Estimated by a model fitted to DFT

Calculations on half-Heusler niobium iron antimonide (100) on top of cubic lithium chloride (100) with ML-predicted r2SCAN+rVV10 yield a work of separation of 0.63 J/m².
With ML-predicted r2SCAN+rVV10, we obtain for P4/nmm NdOBr(001) on Fm-3m KCl(100) a work of separation of 0.16 J/m².
With ML-predicted r2SCAN+rVV10, we obtain for monoclinic yttrium niobate (22-1) on top of trigonal samarium oxysulfide (0001) a work of separation of 1.65 J/m².
With ML-predicted r2SCAN+rVV10, we obtain for tetragonal barium calcium tungstate (001) on top of rhombohedral CuRhO2(01-12) a work of separation of 1.88 J/m².
Calculations on P63/mmc V2AlC(0001) on P6422 TaSi2(0001) with ML-predicted r2SCAN+rVV10 yield a work of separation of 5.96 J/m².
Calculations on tetragonal tantalum dioxide (110) on top of antiperovskite Ti3AlN(110) with ML-predicted r2SCAN+rVV10 yield a work of separation of 3.49 J/m².
With ML-predicted r2SCAN+rVV10, we obtain for cubic praseodymium hexaboride (111) on top of cubic LuRh2(111) a work of separation of 3.3 J/m².
With ML-predicted r2SCAN+rVV10, we obtain for cubic LaZn(110) on top of orthorhombic YGe(001) a work of separation of 1.92 J/m².
With ML-predicted r2SCAN+rVV10, we obtain for Fm-3m CaF2(111) on F-43m BAs(111)A a work of separation of 0.32 J/m².
Calculations on cubic SrTl(110) on top of rhombohedral RbHoS2(10-14) with ML-predicted r2SCAN+rVV10 (remark: this method failed a lab check: work of separation) yield a work of separation of 0.87 J/m².
Calculations on cubic HfRu(111) on top of C15 HfMo2(100) with ML-predicted r2SCAN+rVV10 yield a work of separation of 5.13 J/m².
With ML-predicted r2SCAN+rVV10, we obtain for I41md TaP(103) on Cmce Ga(001) a work of separation of 1.52 J/m².